C8H12INO6 (P-1) by ML-r2SCAN+rVV10 shifted to the HSE06 gap => direct absorption at 589 nm 0.0 per μm
lithium silver lanthanum iodide (Li2AgLaI6) (C2) by ML-r2SCAN+rVV10 shifted to the HSE06 gap => direct absorption at 589 nm 0.0 per μm
Mo3H16Cd2As2O14S3 (P-1) by ML-r2SCAN+rVV10 shifted to the HSE06 gap => direct absorption at 589 nm 0.0 per μm
Mg3Fe8Cu2P6O28 (P1) by ML-r2SCAN+U shifted to the HSE06 gap => direct absorption at 589 nm 0.0 per μm